A fitted model's guesses for known or invented materials (not calculations)

CaFe2O4-type SrY$_2$O$_4$, zirconium incorporated on the yttrium sublattice / ML-DD-RSH-CAM (remark: further charges may be stable) / (+1/0) defect level above the top of the valence band 6.15 eV
Nd2Ge2O7 (space group C2/m), interstitial Ge / ML-r2SCAN with HSE06 band edges (remark: further charges may be stable; 4f levels left out) / (+1/0) defect level above the top of the valence band 3.78 eV
Al1 Ba1 Ga1 Te4 (space group P4/nbm), silicon incorporated on the aluminum sublattice / ML-HSE06 (remark: further charges may be stable) / (+1/0) defect level above the top of the valence band 1.60 eV
Al1 Lu3 O6 (space group Cmc2$_1$), fluorine incorporated on the oxygen sublattice / ML-r2SCAN with HSE06 band edges (remark: further charges may be stable) / (+1/0) defect level above the top of the valence band 5.25 eV